At the ML-r2SCAN level, Ag₃ZnW₈Se₁₆ [#107] shows a Poisson's ratio of 0.307. According to ML-r2SCAN, Y3IrSi2 [Pnma] has a Poisson's ratio of 0.275. According to ML-r2SCAN, Si₃Y₂Ag [#123] has a Poisson's ratio of 0.259. At the ML-r2SCAN+rVV10 level, CsTh₂As₃ [#194] shows a Poisson's ratio of 0.267. According to ML-r2SCAN+rVV10, Rb₃OBr [#194] has a Poisson's ratio of 0.304. According to ML-r2SCAN, La₂CoPd₄Rh₂ [#201] has a Poisson's ratio of 0.364. At the ML-r2SCAN level, Ta₂TiVCu₂Sb₆Pt₈ [#71] shows a Poisson's ratio of 0.343. At the ML-r2SCAN level, ZrLaMg₂Au₄ [#166] shows a Poisson's ratio of 0.355. According to ML-r2SCAN, ScIrAgSn [#216] has a Poisson's ratio of 0.393. At the ML-r2SCAN level, Zn₂GaNbN₄ [#31] shows a Poisson's ratio of 0.318. At the ML-r2SCAN level, Al2In6Cu2PdPt3 [Imm2] shows a Poisson's ratio of 0.342. According to ML-r2SCAN, Y₁₄AlV₂Mo₁₅Ru₇ [#139] has a Poisson's ratio of 0.332.